Task: estimate the ML-r2SCAN+rVV10 result for the Na2O(110)/Pd(111) interface (remark: this method failed a lab check).
Answer: W_sep 1.25 J m-2

Q: What does ML-r2SCAN+rVV10 give for the Ni2Si(100)/Zr(0001) interface (remark: this method failed a lab check)?
A: The W_sep is 4.32 J m-2.